{"compound": "GaAs/AlAsP (P content 12.5%) heterojunction, coherently strained to (110)-oriented GaAs0.875Sb0.125", "method": "ML-HSE06 + spin-orbit coupling", "remark": "this method failed a lab check", "valence-band offset (first layer minus the second layer) [eV]": 0.62}
{"compound": "GaAs/AlGaAs (Al content 75%) heterojunction, coherently strained to (110)-oriented GaP", "method": "ML-HSE06 + spin-orbit coupling", "remark": "this method failed a lab check", "valence-band offset (first layer minus the second layer) [eV]": 0.46}